Properties predicted by machine learning (not first-principles results)

ML-r2SCAN predicts that K5Pb3As3 [Pnma, #62] (remark: without LO-TO splitting) has a highest-frequency Γ mode without LO–TO splitting of 204 cm-1.
ML-r2SCAN+rVV10 predicts that Nb2Te3At6AuI [P21/c] (remark: without LO-TO splitting) has a highest-frequency Γ mode without LO–TO splitting of 234 cm-1.
ML-r2SCAN predicts that Fe7AlO12 [P-1, #2] (remark: without LO-TO splitting) has a highest-frequency Γ mode without LO–TO splitting of 720 cm-1.
ML-r2SCANh predicts that Cs3IO5 [Cmcm] (remark: without LO-TO splitting) has a highest-frequency Γ mode without LO–TO splitting of 781 cm-1.
ML-r2SCAN gives SrFeF4 [I4/mcm, #140] (remark: without LO-TO splitting) a highest-frequency Γ mode without LO–TO splitting of 465 cm-1.
ML-PBE0 predicts that Na8SnO6 [R-3, #148] (remark: without LO-TO splitting) has a highest-frequency Γ mode without LO–TO splitting of 528 cm-1.
ML-r2SCAN gives CaAg6F8 [R-3, #148] (remark: without LO-TO splitting) a highest-frequency Γ mode without LO–TO splitting of 394 cm-1.
ML-r2SCAN0 gives GaLuO3 [R-3c, #167] (remark: without LO-TO splitting) a highest-frequency Γ mode without LO–TO splitting of 722 cm-1.